ML-r2SCAN+rVV10 predicts that a Zn2SnO4(100) slab in I-42m, no. 121 (from the bulk band edges) has an ionization energy of 7.5 eV.

ML-r2SCAN+rVV10 gives amorphous molybdenum-zirconium-aluminum-nitrogen (36 at.% Mo, 18 at.% Zr, 5 at.% Al and 41 at.% N, 2.492 g/cc) (remark: a learned potential made the glass) a formation energy of -0.8 eV/atom.

ML-r²SCAN predicts that NbSi2 deposited on c-BN(110) has an interface energy of 4.0 J/m².

ML-r2SCAN+rVV10 with HSE06 band edges predicts that MoS2(0001) [P6_3/mmc] with a NiSi2(110) [Fm-3m] overlayer (remark: this method failed a lab check) has an electron barrier of 0.6 eV.

ML-r2SCAN+U gives Ca3Sc3VCuO12 in P21 a formation energy of -3.0 eV/atom.

ML-r2SCAN+U and HSE06 predicts that CaMnO(BO3) in Pnma, no. 62 has a static dielectric constant of 10.

ML-HSE06 gives YCu3Ni4O12 in Im-3, no. 204 an estimated band gap of 0.0 eV.

an ML model of a dielectric-dependent hybrid + SOC gives NaNbO3/Sr0.5Ca0.5Sn0.5Ti0.5O3 on BaHf0.75Sn0.25O3(001) (remark: this method failed a lab check) a hole barrier from the first layer into the second of 0.6 eV.

an ML model of an optimally tuned hybrid with spin-orbit coupling predicts that K7Be7GaAs8 in P2_1, no. 4 has an estimated band gap of 2.3 eV.

ML-r²SCAN gives the Sb3Ni–a-SiO2 interface (remark: a learned potential made the glass; this method failed a lab check) an effective work function of 4.4 eV.

ML-r2SCAN+rVV10 gives a Ca2IrAs(111) slab in Amm2, no. 38 a work function of 3.3 eV.

ML-r²SCAN predicts that Ba3CdGa8O16 in P2 has an estimated band gap of 3.2 eV.